formula	space group	theory	predicted band gap [eV]
Al3Ti15Ta10Sb11	Cmcm	ML-r²SCAN	0.00
Ga2AuNiSr	P4/nmm	ML-r²SCAN	0.00